Rough figures, taken from calculations and perturbed at random

With approximate HSE06, we obtain for the Mg-on-Hf substitution with Ti at a site normally held by Hf as its nearest neighbour in polar orthorhombic HfO2 (remark: Mg_Hf–Ti_Hf(-4) may not be converged) a ε(-3/-4) referenced to the valence band edge of 5.77 eV.